HfNiRhIr (Pmmm); ML-DFT-r2SCAN; plasma frequency ωp: 5.12 eV
Th₁₄Ga₉Ag₆Sn₃Os₆ (R3m); ML-DFT-r2SCAN; plasma frequency ωp: 1.52 eV
Mn₄Ni₁₅Al (P4/mmm); ML-DFT-r2SCAN; plasma frequency ωp: 4.73 eV
Fe₄Rh₂Ir₃ (C2/m); ML-DFT-r2SCAN; plasma frequency ωp: 2.99 eV
Th8Au2Ga3 (Cmmm); ML-DFT-r2SCAN; plasma frequency ωp: 2.56 eV
LaMgPdGe2 (I-4m2); ML-DFT-r2SCAN; plasma frequency ωp: 3.91 eV
LaAl₁₂Ga₃Ir₄ (I4̄2m); ML-DFT-r2SCAN; plasma frequency ωp: 2.21 eV
Mn₃ZnTl₃Ge₂ (P6̄2m); ML-DFT-r2SCAN; plasma frequency ωp: 3.40 eV
CaAgGa2 (Cmcm); ML-DFT-r2SCAN; plasma frequency ωp: 4.75 eV
V₃C₂La (P6₃/mmc); ML-DFT-r2SCAN; plasma frequency ωp: 3.23 eV
SrPdGa₂ (P2/m); ML-DFT-r2SCAN; plasma frequency ωp: 4.51 eV
Ca₂Hf₁₀Si₃AgIr₆ (P6̄2m); ML-DFT-r2SCAN; plasma frequency ωp: 2.55 eV
SnTa3S8 (P63mc); ML-DFT-r2SCAN; plasma frequency ωp: 2.05 eV
Sr₄CoRh (C2/m); ML-DFT-r2SCAN; plasma frequency ωp: 1.93 eV
Pr₄Y₈Ga₃Ge₉ (P2/m); ML-r2SCAN, from the Fermi surface; ⟨ωp⟩: 1.90 eV
V₇Fe₆Co₅ReAu (P4/mmm); ML-DFT-r2SCAN; plasma frequency ωp: 3.08 eV